Estimates, from a fitted model

# ML-estimated forbidden gap [electron volts]; ML-estimated atomic volume [Å³]; ML-estimated Debye temperature [K]; ML-estimated thermal conductivity λ [W/(m K)]
AsKMgO4 is 5.54, 15.08, 386, 2.43
InHg4As0.78Br5.22 is 2.21, 30.4, 116, 0.323
In3Cd6Lu4Gd3Te21 is 1.16, 32.6, 161, 0.73
BaMgSiS4 is 4.20, 24.3, 275, 1.23
CsBe4P3 (cesium beryllium phosphide) is 1.79, 16.96, 478, 5.9
CuInSe0.9S1.1 is 1.22, 22.5, 243, 3.97
BiNiTaO6 (bismuth nickel tantalum oxide) is 2.08, 11.79, 412, 5.5
NCl3O4F10 is 4.22, 14.53, 178, 0.89